Estimated by a model fitted to DFT

Task: estimate the estimated r2SCAN result for Li migration by the vacancy mechanism in SiC (space group P63mc) (4H, on Si's site, paired with a vacancy of Si, charge +1).
Answer: migration energy 3.95 eV

Q: What does ML-estimated HSE06 give for an interstitial Cu atom directly beside a single Ta atom replacing Hf in monoclinic HfO2?
A: The binding energy associated with Ta_Hf(0) + Cu_i(-1) → Ta_Hf–Cu_i(-1) is 0.52 eV.